ML-r2SCAN+rVV10 predicts that a monoclinic AlMn3As3(1 0 0) slab in Cm has a surface formation energy of 0.85 J m-2.
ML-r²SCAN predicts that cubic SN2 in Pa-3 has an average electron effective mass of 1.18 m₀.
ML-r2SCAN with HSE06 band edges predicts that Y5Ge3 on GaSb(001) (remark: this method failed a lab check) has a Φ_Bn of 0.15 eV.
ML-HSE06 gives a monoclinic Cu3As2O8(1 0 0) slab in P2_1/c (from the bulk band edges) a VBM depth below vacuum of 8.03 eV.
ML-evGW0 predicts that Ba2YNbO6 in Fm-3m has a predicted band-gap energy of 5.20 eV.
ML-r2SCAN+rVV10 predicts that a neutral Se vacancy in HgSeS in P213 (Se-rich) has an E_form of 0.73 eV.
ML-r2SCAN+rVV10 predicts that the (010) surface of Cu2Mg3GeO6 in C2/m has a VBM depth below vacuum of 4.19 eV.
ML-r2SCAN+rVV10 with HSE06 band edges gives TaN(10-10) (P-62m) deposited on RuSi(100) (P2_13), lattice match 2 (remark: this method failed a lab check) a Φ_Bn of 0.36 eV.
ML-HSE06 gives interstitial hydrogen (H(i)) in monoclinic RuPSe in P2_1/c (remark: further charges may be stable) a charge-state transition level (0/−) referenced to the VBM of 0.75 eV.
ML-r²SCAN predicts that amorphous Si–Ta–O–N (32.2 at.% Si, 2.8 at.% Ta, 52 at.% O and 13 at.% N) (remark: a learned potential made the glass) has a predicted bandgap energy with band tails included of 2.81 eV.
ML-r²SCAN gives ScMn6GaSn5 in P-6m2 a predicted band-gap energy of 0.00 eV.
ML-r²SCAN gives crystalline OsW on top of a-Al2O3 (remark: a learned potential made the glass) an unrelaxed W_ad of 2.39 J m-2.
ML-HSE06 with spin–orbit coupling predicts that the InAsP (P content 25%)/GaSb heterojunction (substrate: AlP(001)) (remark: this method failed a lab check) has a band offset VBM(InAs0.75P0.25) − VBM(GaSb) of -0.92 eV.
ML-HSE06 predicts that triclinic Hf28H32B2Pd8O2S4U in P-1 has a predicted band-gap energy of 0.00 eV.
ML-r2SCAN+rVV10 predicts that amorphous Si17.3Ti8.3Te7.7O66.7 (remark: a learned potential made the glass) has an energy of formation of -2.61 eV per atom.
ML-r²SCAN predicts that tetragonal BiZnPt5 in P4/mmm has a plasma frequency of 4.45 eV.